Output of a DFT surrogate for real and hypothetical materials (not calculations):

ML-r2SCAN and r2SCAN+rVV10 predicts that monoclinic Si2H6S (Pm, #6) has a low-frequency dielectric constant of 4.0.

ML-r2SCAN and r2SCAN+rVV10 gives tetragonal dirubidium selenide (Rb2Se) (P42/m, #84) a low-frequency dielectric constant of 6.5.

ML-r2SCAN0 predicts that monoclinic Hf4Zr3Ge2O18 (C2/c, #15) has a low-frequency dielectric constant of 19.

ML-r2SCAN0 predicts that CsLuO2 (P63/mmc) has a low-frequency dielectric constant of 15.

ML-r2SCAN predicts that Ba3GeO4 (P1) has a low-frequency dielectric constant of 20.

ML-r2SCANh gives rhombohedral ordered Mg0.25Hg0.25Zn0.5S (R-3m, #166) a low-frequency dielectric constant of 12.

ML-r2SCAN predicts that rhombohedral GaP2N (R-3, #148) has a low-frequency dielectric constant of 9.

ML-r2SCAN predicts that trigonal ZrGeSiO6 (P312, #149) has a low-frequency dielectric constant of 18.

ML-r2SCAN and r2SCAN+rVV10 gives orthorhombic Bi4SnTe6S (Pca21, #29) a low-frequency dielectric constant of 106.

ML-r2SCAN and r2SCAN+rVV10 gives triclinic ordered Si0.25Ge0.75Se2 (P-1, #2) a low-frequency dielectric constant of 8.

ML-r2SCAN+U and HSE06 gives monoclinic BiCoO(PO4) (P21/c, #14) a low-frequency dielectric constant of 14.

ML-r2SCAN and r2SCAN+rVV10 predicts that tetragonal LiHgGaGeP4 (I-4, #82) has a low-frequency dielectric constant of 15.

ML-r2SCAN+U and HSE06 gives V(AsO4)F (P212121) a low-frequency dielectric constant of 11.

ML-r2SCAN gives tetragonal RaSrMo2O8 (I-4m2, #119) a low-frequency dielectric constant of 8.

ML-r2SCAN and r2SCAN+rVV10 predicts that CdNb2O6 (Pbcn) has a low-frequency dielectric constant of 22.

ML-r2SCAN+U and HSE06 gives triclinic Hf2V4Co2SnO12 (P-1, #2) a low-frequency dielectric constant of 20.